MoScP2O7 (#4) by ML-HSE → high-frequency dielectric constant 3.2
Sr2Mg12Al7 (P-3) by ML-r²SCAN → shear modulus G 25 GPa
InAsP (P fraction 0.0625)–Hg0.0625Cd0.9375S0.8125Se0.0625Te0.125 heterointerface on InP(001) by ML-HSE06 with spin–orbit coupling (remark: this method failed a lab check) → valence band lineup (InAs0.9375P0.0625 measured from Hg0.0625Cd0.9375S0.8125Se0.0625Te0.125) 0.9 eV
Co2TaBiO6 (#1) by ML-r2SCAN+U+rVV10 → predicted band gap E_g 2.6 eV
SiGe (Ge fraction 0.75)–Si0.0625Ge0.875Sn0.0625 heterointerface on Si(001) by ML-HSE06 with spin–orbit coupling (remark: this method failed a lab check) → valence band lineup (Si0.25Ge0.75 measured from Si0.0625Ge0.875Sn0.0625) -0.3 eV
RbAu4I5 (#20) by ML-HSEsol → predicted band gap E_g 2.8 eV
Rb2NaAlP2 (Ibam), (010) surface, from the bulk band edges by ML-HSE → ionisation energy 1.9 eV
AcInFeBiO6 (Pna21) by ML-r2SCAN+U+rVV10 → ΔE_f -2.2 eV atom⁻¹
C8H12HgN2S2 (#15) by ML-r2SCAN+rVV10 → electron band mass 1.9 mₑ
AlGaN2(0001) with a PdSn4 overlayer by ML-r²SCAN → interfacial energy 1.3 J/m^2
LiInAlSbO6 (#33), Al-site vacancy by ML-r2SCAN with HSE06 band edges (remark: further charges may be stable) → ε(1+/0) − E_v 1.7 eV
silicon(110) with a pentatungsten trisilicide overlayer, with interfacial Ti by ML-r2SCAN with HSE06 band edges (remark: this method failed a lab check) → barrier height Φ_Bn 0.5 eV
silicon(001) with an Ag3Sn overlayer, with interfacial Mg by ML-r²SCAN → interfacial energy 0.8 J/m^2
HfNpSi16S35 (P-1) by ML-HSE → predicted band gap E_g 1.7 eV
BaBi2Ga2O7 (#5) by ML-r²SCAN → static k value 11
copper(100) contact to antimonene monolayer by ML-r2SCAN+rVV10 with HSE06 band edges (remark: this method failed a lab check) → barrier height Φ_Bn 0.7 eV